Rough figures, taken from calculations and perturbed at random.

For the interface segregation energy with respect to a bulk-like site in Si0.5Ge0.5 for H_i at the Si0.5Ge0.5/Ge(001) heterointerface (1.55×10¹⁴ cm⁻²) (remark: the alloy is an ordered stand-in), the approximate hybrid DFT (HSE06) value is 0.02 eV.
Within the approximate r2SCAN+rVV10 approximation, the energy per unit area to separate the interface into unrelaxed slabs for the monolayer Sb2Te3/graphite interface takes the value 0.0 J/m^2.
Within the approximate DFT (r2SCAN) approximation, the lowest energy found at a separation of 4.06 Å relative to the nearest-neighbor pair (charge state -3) for a F–vacancy defect pair (FO–VZr) in zircon-type ZrSiO4 takes the value 1.6 eV.
With exchange and correlation described by approximate DFT (r2SCAN), the metastable transition level ε(0/1-) measured from the VBM for an Al–H defect pair (Al_Hf–H_i) in ordered Hf0.5Zr0.5O2 (Pc, ordered alloy) is 4.15 eV.
Note that the approximate DFT (r2SCAN) Eb(sol–vac) (attraction positive) for Ge migration by the vacancy mechanism in Ni (Fm-3m, fcc, on Ni's site, paired with a vacancy of Ni) is 0.23 eV.
The entry for Pt on amorphous HfSiO4 (remark: a learned potential made the glass) records the approximate DFT (r2SCAN) work per unit area to separate the interface without relaxation as about 0.9 J/m^2.
Q: What is the approximate r2SCAN (VASP, relaxed) ΔSBH for electrons for the indium impurity occupying silicon site 4 in plane 2, surrounded by 4 Si, at an amorphous Ti0.33Si0.67 contact on silicon (sample 3)? A: about 0.30 eV.
